# Learned estimates of DFT results for real and hypothetical materials (not first-principles results)

Formula  Symmetry  System  Functional  Result
Fm-3m SrO(100) on Fm-3m Pd(111)  -  -  ML-r2SCAN+rVV10  closest atomic contact across the interface 2.21 angstrom
orthorhombic YLuO$_{3}$  Pbcm  -  ML-r2SCAN+SOC  conduction-band spin splitting 0.0 meV
orthorhombic K$_{2}$MnS$_{2}$  Ibam  -  ML-r2SCAN+rVV10  vibrational free energy F$_{vib}$ at T = 100 K 25.2 meV atom⁻¹
tetragonal Sr$_{2}$MgSi$_{2}$O$_{7}$  P$\bar{4}$2$_{1}$m  (0 0 1)-oriented surface  ML-r2SCAN  energy of occupied surface states above the valence band maximum 0.177 eV